Ba3O6PdSr (11-20) surface (R-3c), from the bulk band edges
functional: ML-HSE06
ionization energy: 3.98 eV

LuP2SbZn3 (Cc)
functional: ML-r2SCAN
shear modulus of elasticity: 40.7 GPa

(ZrO2)0.649(La2O3)0.223(Al2O3)0.128 glass
functional: ML-r2SCAN with HSE06's shift
remark: a learned potential made the glass; this method failed a lab check
predicted Tauc band gap: 5.32 eV

Ir3Pt8 (1 1 2) surface (C2/m)
functional: ML-r2SCAN
surface energy γ: 1.89 J m⁻²

TiPd3 (I4/mmm)
functional: ML-r2SCAN
remark: without LO-TO splitting
highest phonon wavenumber at q = 0 (without LO–TO splitting): 221 cm⁻¹

K(110)–YOF(0001) (rhombohedral oxyfluoride structure) interface
functional: ML-r2SCAN+rVV10 with HSE06 band edges
n-SBH: 0.96 eV

Pr2Er3Ag5S10 (P-1)
functional: ML-r2SCAN+rVV10
mh: 0.78 mₑ

LaRh2(111) deposited on FeP2(001)
functional: ML-r2SCAN+rVV10 with HSE06 band edges
remark: this method failed a lab check
n-SBH: 0.84 eV